1. glassy GaTa (atomic ratio Ga:Ta = 78:22): ML-DFT-r2SCAN (remark: a learned potential made the glass) ΔE_f 0.04 eV atom⁻¹
2. InGeSe glass (atomic ratio In:Ge:Se = 18:38:44): ML-r²SCAN+rVV10 (remark: a learned potential made the glass) ΔE_f -0.22 eV atom⁻¹
3. amorphous Zr65P22Co13 oxide: ML-r²SCAN+rVV10 (remark: a learned potential made the glass) ΔE_f -3.24 eV atom⁻¹
4. amorphous Si47B45In8 oxide: ML-r²SCAN+rVV10 (remark: a learned potential made the glass) ΔE_f -2.67 eV atom⁻¹
5. amorphous As3Te63Se34: ML-r²SCAN+rVV10 (remark: a learned potential made the glass) ΔE_f 0.10 eV atom⁻¹
6. Ta₂₂.₂Zr₃.₉Ti₂.₄Si₁.₂O₇₀.₄ glass: ML-r²SCAN+rVV10 (remark: a learned potential made the glass) ΔE_f -3.12 eV atom⁻¹
7. glassy ZrCoFe (atomic ratio Zr:Co:Fe = 35:34:31): ML-DFT-r2SCAN (remark: a learned potential made the glass) ΔE_f -0.04 eV atom⁻¹
8. amorphous Fe45B46Ti9: ML-DFT-r2SCAN (remark: a learned potential made the glass) ΔE_f -0.14 eV atom⁻¹